* BaSi7Hg3IrO21 (P3): ML-r²SCAN and HSE06 clamped-ion dielectric permittivity ε(∞) 3.47
* AlCdCuTe3 (Cc): ML-r2SCAN r2SCAN-calculated ε_inf 8.5
* TiLi5O4 (Pmn21): ML-HSE06 clamped-ion dielectric permittivity ε(∞) 3.23
* Rb4LuW2Cl12 (R3m): ML-r²SCAN+U+rVV10 and HSE06 clamped-ion dielectric permittivity ε(∞) 3.05
* magnesium antimonate (P-3): ML-r2SCAN r2SCAN-calculated ε_inf 3.58
* AuCuS (Cmme): ML-r2SCAN clamped-ion dielectric permittivity ε(∞) 9.2
* Ba3Al2O6 (R-3): ML-r²SCANh clamped-ion dielectric permittivity ε(∞) 3.15
* Zn4Hf5Si5Br2O23 (P1): ML-r2SCAN clamped-ion dielectric permittivity ε(∞) 3.47
* CaCdTe2 (Cm): ML-HSE06 clamped-ion dielectric permittivity ε(∞) 5.75
* sodium tungstate (Pbam): ML-r2SCAN clamped-ion dielectric permittivity ε(∞) 3.47
* VAt2 (P-3m1): ML-HSE06 clamped-ion dielectric permittivity ε(∞) 5.29
* Nd3WO9B (P63/mmc): ML-HSE06 clamped-ion dielectric permittivity ε(∞) 3.86
* bismuth metasilicate (C2/c): ML-r2SCAN clamped-ion dielectric permittivity ε(∞) 4.56
* CdZn8MgS10 (Cmc21): ML-r2SCAN r2SCAN-calculated ε_inf 5.22
* Cd3Mg8CaSe12 (P1): ML-r2SCAN r2SCAN-calculated ε_inf 4.60
* WH3C2O2Cl2 (P-1): ML-r²SCAN+rVV10 and HSE06 clamped-ion dielectric permittivity ε(∞) 3.33
* NH4In4IBr4 (Cm): ML-r2SCAN r2SCAN-calculated ε_inf 5.98
* Zr15AgO32 (P1): ML-r2SCAN clamped-ion dielectric permittivity ε(∞) 5.73
* W4Be4ScLa2N13 (I-42m): ML-r2SCAN r2SCAN-calculated ε_inf 7.93
* Pb2VO9P2 (P21/c): ML-r²SCAN+U and HSE06 clamped-ion dielectric permittivity ε(∞) 3.61
* Al2ZrP2O10 (Imm2): ML-HSE06 clamped-ion dielectric permittivity ε(∞) 2.73
* La2Te3As2P2 (C2/m): ML-r2SCAN r2SCAN-calculated ε_inf 17.0
* LuNaO2 (R-3m): ML-HSE06 clamped-ion dielectric permittivity ε(∞) 3.24
* YKS2 (P1): ML-HSE06, on the structure from r²SCAN+rVV10 high-frequency dielectric constant (HSE06) 4.38